Learned estimates of DFT results for materials that may not exist (not simulated directly)

Compound; Space group; Case; Theory; Remark; Result
Ba5Ta4O15; P-3m1; F on O's site, in the growth that favours it most; ML-r2SCAN with HSE06 band edges; further charges may be stable; defect formation energy with EF halfway between the VBM and CBM -1.31 eV
monoclinic La2PdS5 (lanthanum palladium sulfide); P2_1; Cl interstitial; an ML model of the study of a defect (r2SCAN, against HSE06's band edges); further charges may be stable; defect formation energy at mid-gap under the most favorable growth conditions 1.97 eV
KRb2P3O9; P-1; K on Rb's site, in the growth that favours it most; ML-r2SCAN with HSE06 band edges; further charges may be stable; defect formation energy with EF halfway between the VBM and CBM -0.06 eV
orthorhombic BaNdGaO4 (barium neodymium gallium oxide); P2_12_12_1; Ca on the Nd site, at the chemical potential limit most favorable to the defect; ML-r2SCAN with HSE06 band edges; further charges may be stable; defect formation energy with EF halfway between the VBM and CBM -0.17 eV
cubic In3AlP4 (indium aluminum phosphide); P-43m; Co on the Al site; an ML model of the study of a defect (r2SCAN, against HSE06's band edges, with one trapped carrier's self-interaction removed); further charges may be stable; defect formation energy at mid-gap under the most favorable growth conditions 1.53 eV
monoclinic CuTi2S4 (copper titanium sulfide); Pm; Zn interstitial; an ML model of the study of a defect (r2SCAN+rVV10, against HSE06's band edges); further charges may be stable; defect formation energy at mid-gap under the most favorable growth conditions 1.51 eV
Zr3TiO8; I-42m; N on O's site, in the growth that favours it most; ML-r2SCAN with HSE06 band edges; further charges may be stable; defect formation energy with EF halfway between the VBM and CBM 1.70 eV
trigonal MoSeS; P-3m1; N on the S site, at the chemical potential limit most favorable to the defect; ML-r2SCAN+rVV10 with HSE06 band edges; further charges may be stable; defect formation energy with EF halfway between the VBM and CBM 1.21 eV